Machine-learning estimates, not calculations

Task: estimate the ML-r2SCAN+rVV10 result for a fcc Pt (110)/cubic ScF$_3$ (100) junction (remark: this method failed a lab check: work of separation).
Answer: work of separation 0.5 J m⁻²

Task: estimate the ML-r2SCAN+rVV10 result for P63/mmc Mg(10-11) on F-43m GaAs(100) (remark: this method failed a lab check: work of separation).
Answer: work of separation 1.3 J m⁻²

Q: What does ML-r2SCAN+rVV10 give for an InSe (0001) [P$\bar{6}$m2]/hexagonal InN (0001)A junction?
A: The work of separation is 0.7 J m⁻².

Task: estimate the ML-r2SCAN+rVV10 result for Pm-3m SrTl(100) on Pnma SrCaSi(001) (remark: this method failed a lab check: work of separation).
Answer: work of separation 1.2 J m⁻²

Q: What does ML-r2SCAN+rVV10 give for a tetragonal TiH$_2$ (101)/hexagonal Mg (0001) junction?
A: The work of separation is 1.8 J m⁻².

Q: What does ML-r2SCAN+rVV10 give for a bcc Cs (111)/hexagonal MoC (10$\bar{1}$0) junction?
A: The work of separation is 1 J m⁻².

Task: estimate the ML-r2SCAN+rVV10 result for Fm-3m CoO(100) on Fm-3m NaBr(100).
Answer: work of separation 0.4 J m⁻²

Q: What does ML-r2SCAN+rVV10 give for a cubic YB$_6$ (110)/monoclinic HfTe$_3$ (001) junction?
A: The work of separation is 1.3 J m⁻².

Q: What does ML-r2SCAN+rVV10 give for a hexagonal Ti$_2$GaC (0001)/cubic Fe$_4$N (110) junction?
A: The work of separation is 4.6 J m⁻².

Task: estimate the ML-r2SCAN+rVV10 result for a L12 ScRh$_3$ (100)/fcc Ni (111) junction.
Answer: work of separation 4.2 J m⁻²

Q: What does ML-r2SCAN+rVV10 give for a cubic Sc$_3$InN (110)/cubic LiZn (100) junction?
A: The work of separation is 2.2 J m⁻².

Task: estimate the ML-r2SCAN+rVV10 result for a cubic Fe (111)/trigonal CaSb$_2$O$_6$ (10$\bar{1}$1) junction (remark: this method failed a lab check: work of separation).
Answer: work of separation 2 J m⁻²

Q: What does ML-r2SCAN+rVV10 give for an anti-ThCr2Si2-type La$_2$BiO$_2$ (101)/cubic AlP (100) junction (remark: this method failed a lab check: work of separation)?
A: The work of separation is 1.5 J m⁻².

Task: estimate the ML-r2SCAN+rVV10 result for a cubic MgPd (110)/tetragonal AgLaOS (001) junction (remark: this method failed a lab check: work of separation).
Answer: work of separation 1.6 J m⁻²

Q: What does ML-r2SCAN+rVV10 give for a hexagonal InGaO$_3$ (11$\bar{2}$0)/perovskite KMgH$_3$ (110) junction?
A: The work of separation is 1.7 J m⁻².

Q: What does ML-r2SCAN+rVV10 give for P6/mmm HfB2(11-20) on Pm-3m ThTe(100)?
A: The work of separation is 3.9 J m⁻².

Task: estimate the ML-r2SCAN+rVV10 result for a C40 NbGe$_2$ (10$\bar{1}$0)/bcc Cr (110) junction.
Answer: work of separation 3.4 J m⁻²

Task: estimate the ML-r2SCAN+rVV10 result for an orthorhombic BaAg$_2$ (112)/cubic MgAg (110) junction.
Answer: work of separation 1.4 J m⁻²

Task: estimate the ML-r2SCAN+rVV10 result for W(110) on LiF(110) (rock salt structure) (remark: this method failed a lab check: a work of adhesion's change between two substrates).
Answer: work of separation 0.7 J m⁻²

Q: What does ML-r2SCAN+rVV10 give for I4/mcm Ta5Ge3(110) on P63/mmc Zn(10-10)?
A: The work of separation is 3.2 J m⁻².

Task: estimate the ML-r2SCAN+rVV10 result for a CsCl-type LiTl (110)/hexagonal NiAs (10$\bar{1}$0) junction.
Answer: work of separation 1.6 J m⁻²

Task: estimate the ML-r2SCAN+rVV10 result for R-3m PtCoO2(0001) on P4/mmm TiAlN2(001) [rock salt (100)].
Answer: work of separation 5.1 J m⁻²

Task: estimate the ML-r2SCAN+rVV10 result for Ga(010) on Y-ended YB2(11−21) (aluminium diboride structure) (remark: this method has passed no lab check, and failed one on pairs that react).
Answer: work of separation 2.2 J m⁻²

Q: What does ML-r2SCAN+rVV10 give for P-3m1 CaO2H2(0001) on R-3m RbErS2(0001)?
A: The work of separation is 0.2 J m⁻².

Task: estimate the ML-r2SCAN+rVV10 result for a tetragonal Ni$_2$B (101)/tetragonal CuAu (110) junction.
Answer: work of separation 3.2 J m⁻²

Task: estimate the ML-r2SCAN+rVV10 result for a cubic AuZn (111)/cubic FeNi$_3$ (111) junction.
Answer: work of separation 3.1 J m⁻²

Task: estimate the ML-r2SCAN+rVV10 result for Pnma TiSi(210) on P63/mmc Zr(10-10).
Answer: work of separation 3.7 J m⁻²

Q: What does ML-r2SCAN+rVV10 give for a cubic Ir (110)/trigonal ZrS$_2$ (0001) junction (remark: this method failed a lab check: work of separation)?
A: The work of separation is 1.9 J m⁻².

Task: estimate the ML-r2SCAN+rVV10 result for a cubic ScS (100)/orthorhombic Sb$_2$Se$_3$ (101) junction (remark: this method failed a lab check: work of separation).
Answer: work of separation 0.7 J m⁻²

Task: estimate the ML-r2SCAN+rVV10 result for a rhombohedral Sb$_2$TeSe$_2$ (0001)/rock-salt KI (110) junction.
Answer: work of separation 0.2 J m⁻²

Task: estimate the ML-r2SCAN+rVV10 result for TiN (001) on a B-ended YB$_2$ (0001) (aluminium diboride structure) substrate (remark: this method has passed no lab check, and failed one on pairs that react).
Answer: work of separation 3.3 J m⁻²

Q: What does ML-r2SCAN+rVV10 give for a cubic RuSi (100)/tetragonal Ga$_2$AsP (112) [zincblende (110)] junction?
A: The work of separation is 1.8 J m⁻².